Surrogate-model predictions

| Compound | Space group | Case | Theory | Remark | Result |
|---|---|---|---|---|---|
| silicon | - | Sb_Si-Fe_i complex | ML-estimated HSE06 | shallow levels aren't counted | transition level below conduction band (+2/+1) 0.8 eV |
| wurtzite AlN | P63mc | Lu replacing an Al atom beside As substituting for N | ML-estimated HSE06 | shallow levels aren't counted | +1/0 thermodynamic level below the CBM 4.03 eV |
| bixbyite In2O3 | Ia-3 | interstitial Cr next to interstitial vanadium (V, which isn't a vacancy) | surrogate HSE | shallow levels aren't counted | transition level (6+/5+) below Ec 1.88 eV |